## a-Sn₀.₄₅Zr₀.₂₇Al₀.₂₈Ox
ML-r2SCAN with HSE06's shift results
remark: a learned potential made the glass; this method failed a lab check
estimated Tauc gap: 3.74 eV

## amorphous Sn61In20La12Zn7 oxide
ML-r2SCAN with HSE06's shift results
remark: a learned potential made the glass; this method failed a lab check
estimated Tauc gap: 2.55 eV